Estimated by a model fitted to DFT

According to ML-predicted r2SCAN+rVV10, Fm-3m Al(111)/P-6m2 MoC(10-10) has a work of separation of 3.77 J/m².

At the ML-predicted r2SCAN+rVV10 level, Pa-3 ZnSe2(100)/C2/c Lu2SiO5(10-1) shows a work of separation of 0.63 J/m².

According to ML-predicted r2SCAN+rVV10, Im-3m K(100)/C2/m AlNbO4(20-1) (remark: this method failed a lab check: work of separation) has a work of separation of 0.89 J/m².

According to ML-predicted r2SCAN+rVV10, Pmmn CuTe(001)/P2/c LuTaO4(010) (remark: this method failed a lab check: work of separation) has a work of separation of 0.25 J/m².

According to ML-predicted r2SCAN+rVV10, P6/mmm NbB2(0001)/F-43m BN(100) (remark: this method failed a lab check: work of separation) has a work of separation of 4.59 J/m².

According to ML-predicted r2SCAN+rVV10, P3221 SiO2(10-10) on P-3m1 SrMg2Bi2(0001) has a work of separation of 2.1 J/m².

According to ML-predicted r2SCAN+rVV10, C2/m TaAs2(10-1)/Fm-3m Ir(100) has a work of separation of 3.53 J/m².

According to ML-predicted r2SCAN+rVV10, P63mc AlN(0001)A/Pnma GdAlO3(001) has a work of separation of 2.86 J/m².

According to ML-predicted r2SCAN+rVV10, Pm-3m ZrRu(111)/Fm-3m Rh(111) has a work of separation of 4.62 J/m².

At the ML-predicted r2SCAN+rVV10 level, Cmcm SrSn(001)/P63/mmc Mg(10-10) shows a work of separation of 1.09 J/m².

At the ML-predicted r2SCAN+rVV10 level, Fd-3m Ge(110)/Fm-3m NaI(110) shows a work of separation of 0.41 J/m².

According to ML-predicted r2SCAN+rVV10, Fm-3m NbC(100)/Pnma Ca2Si(001) (remark: this method failed a lab check: work of separation) has a work of separation of 1.16 J/m².